Machine-learning estimates, not calculations

| Formula | Symmetry | Case | Theory | Result |
|---|---|---|---|---|
| monoclinic ZrO2 | P2_1/c, #14 | silver–silicon defect pair (Ag_Zr–Si_O) | surrogate DFT-HSE06 | binding energy (positive if they attract) (Ag_Zr(-1) + Si_O(+6) → Ag_Zr–Si_O(+5)) 3.41 eV |
| zircon-type ZrSiO4 | - | beryllium–phosphorus defect pair (Be_Zr–P_Si) | estimated DFT-HSE06 | binding energy (positive if they attract) (between neutral defects) 5.54 eV |
| corundum (Al2O3) | - | lithium–vacancy defect pair (Li_Al–V_Al) | ML-estimated DFT-HSE06 | binding energy (positive if they attract) (Li_Al(-2) + v_Al(0) → Li_Al–v_Al(-2)) 0.65 eV |
| zinc blende GaP | F-43m, #216 | yttrium–cobalt defect pair (Y_Ga–Co_i) | ML-predicted DFT-HSE06 | binding energy (positive if they attract) (Y_Ga(0) + Co_i(0) → Y_Ga–Co_i(0)) 0.19 eV |
| rutile SnO2 | P4_2/mnm, #136 | aluminum–boron defect pair (Al_Sn–B_Sn) | ML-estimated DFT-HSE06 | binding energy (positive if they attract) (between neutral defects) 1 eV |
| C | Fd-3m | Ge on C's site next to interstitial Fe | surrogate DFT-HSE06 | binding energy (positive if they attract) (Fermi level at the valence band's top) 0.37 eV |
| monoclinic HfO2 | - | copper in an interstitial position adjacent to vanadium in an interstitial position | ML-DFT-HSE06 | binding energy (positive if they attract) (Cu_i(-1) + vanadium_i(-1) → Cu_i–vanadium_i(-2)) 0.59 eV |
| beta-Ga2O3 | C2/m, #12 | strontium–nickel defect pair (Sr_Ga–Ni_i) | ML-predicted DFT-HSE06 | binding energy (positive if they attract) (between neutral defects) 3.02 eV |
| argutite (GeO2) | - | boron–lutetium defect pair (B_Ge–Lu_Ge) | surrogate DFT-HSE06 | binding energy (positive if they attract) (B_Ge(0) + Lu_Ge(-1) → B_Ge–Lu_Ge(-1)) 0.93 eV |
| zinc blende GaAs | F-43m, #216 | arsenic–fluorine defect pair (As_Ga–F_i) | estimated DFT-HSE06 | binding energy (positive if they attract) (between neutral defects) 1.23 eV |
| alpha-quartz SiO2 | - | beryllium–oxygen defect pair (Be_Si–O_i) | surrogate DFT-HSE06 | binding energy (positive if they attract) (between neutral defects) 2.77 eV |
| wurtzite BeO | P6_3mc, #186 | chlorine–yttrium defect pair (Cl_O–Y_Be) | estimated DFT-HSE06 | binding energy (positive if they attract) (Cl_O(-1) + Y_Be(-1) → Cl_O–Y_Be(-2)) 2.13 eV |
| zincite (ZnO) | - | niobium–antimony defect pair (Nb_Zn–Sb_Zn) | ML-DFT-HSE06 | binding energy (positive if they attract) (Nb_Zn(+2) + Sb_Zn(+1) → Nb_Zn–Sb_Zn(+3)) -0.66 eV |
| indium gallium zinc oxide (InGaZnO4) | P2/m, #10 | lithium–magnesium defect pair (Li_Zn–Mg_Ga), ordered alloy | ML-predicted DFT-HSE06 | binding energy (positive if they attract) (Li_Zn(0) + Mg_Ga(-1) → Li_Zn–Mg_Ga(-1)) 0.11 eV |
| zinc blende GaSb | F-43m, #216 | calcium–gallium defect pair (Ca_Ga–Ga_Sb) | ML-DFT-HSE06 | binding energy (positive if they attract) (Fermi level at mid-gap) 0 eV |
| B1 MgO | - | fluorine–chlorine defect pair (F_O–Cl_i) | estimated DFT-HSE06 | binding energy (positive if they attract) (F_O(+1) + Cl_i(0) → F_O–Cl_i(+1)) 0.41 eV |
| hexagonal BN | - | gallium–vacancy defect pair (Ga_N–V_B) | estimated DFT-HSE06 | binding energy (positive if they attract) (Ga_N(-1) + v_B(-1) → Ga_N–v_B(-2)) 6 eV |
| β-Si3N4 | - | yttrium–carbon defect pair (Y_Si–C_i) | ML-estimated DFT-HSE06 | binding energy (positive if they attract) (Y_Si(-1) + C_i(+1) → Y_Si–C_i(0)) 1.28 eV |
| wurtzite AlN | P63mc | Ga on Al's site next to In on Al's site | ML-estimated DFT-HSE06 | binding energy (positive if they attract) (between neutral defects) -0.01 eV |
| 2H-MoS2 | - | beryllium–titanium defect pair (Be_Mo–Ti_Mo) | surrogate DFT-HSE06 | binding energy (positive if they attract) (Fermi level at the valence band's top) 0.63 eV |
| bixbyite In2O3 | Ia-3 | As on In's site next to Mo on In's site | ML-DFT-HSE06 | binding energy (positive if they attract) (As_In(0) + Mo_In(+2) → As_In–Mo_In(+2)) 0.56 eV |
| 2H-WSe2 | - | beryllium–lithium defect pair (Be_W–Li_i) | ML-DFT-HSE06 | binding energy (positive if they attract) (Be_W(-4) + Li_i(+1) → Be_W–Li_i(-3)) 1.85 eV |
| diamond-cubic Ge | - | vacancy–nickel defect pair (V_Ge–Ni_i) | ML-estimated DFT-HSE06 | binding energy (positive if they attract) (Fermi level at mid-gap) 1.31 eV |
| zinc blende InP | F-43m, #216 | lanthanum–tantalum defect pair (La_In–Ta_In) | ML-estimated DFT-HSE06 | binding energy (positive if they attract) (La_In(0) + Ta_In(+1) → La_In–Ta_In(+1)) 0.1 eV |
| hexagonal La2O3 | P-3m1 | F on O's site next to Ta on La's site | ML-DFT-HSE06 | binding energy (positive if they attract) (F_O(-1) + Ta_La(-2) → F_O–Ta_La(-3)) 0.45 eV |
| diamond cubic Si | - | vacancy–chromium defect pair (V_Si–Cr_i) | ML-DFT-HSE06 | binding energy (positive if they attract) (Fermi level at the valence band's top) 1.76 eV |
| α-SnO | P4/nmm, #129 | potassium–silicon defect pair (K_Sn–Si_Sn) | surrogate DFT-HSE06 | binding energy (positive if they attract) (K_Sn(-1) + Si_Sn(0) → K_Sn–Si_Sn(-1)) 0.32 eV |
| wurtzite GaN | P6_3mc, #186 | titanium–manganese defect pair (Ti_Ga–Mn_i) | estimated DFT-HSE06 | binding energy (positive if they attract) (Ti_Ga(+1) + Mn_i(+2) → Ti_Ga–Mn_i(+3)) -0.82 eV |
| tetragonal TiSrO3 | I4/mcm, #140 | iron–antimony defect pair (Fe_Ti–Sb_Sr) | ML-estimated DFT-HSE06 | binding energy (positive if they attract) (Fe_Ti(+1) + Sb_Sr(+3) + h⁺ → Fe_Ti–Sb_Sr(+5)) -0.13 eV |
| cubic BAs | F-43m | Si on As's site next to Te on As's site | ML-predicted DFT-HSE06 | binding energy (positive if they attract) (Si_As(-1) + Te_As(+1) → Si_As–Te_As(0)) 0.36 eV |
| ordered Hf0.5Zr0.5O2 | Pc, #7 | lanthanum–copper defect pair (La_Hf–Cu_i), ordered alloy | surrogate DFT-HSE06 | binding energy (positive if they attract) (La_Hf(-1) + Cu_i(-1) → La_Hf–Cu_i(-2)) 0.31 eV |
| calcium fluoride (CaF2) | Fm-3m, #225 | vacancy–nitrogen defect pair (V_Ca–N_i) | ML-predicted DFT-HSE06 | binding energy (positive if they attract) (v_Ca(-2) + N_i(-1) → v_Ca–N_i(-3)) -0.79 eV |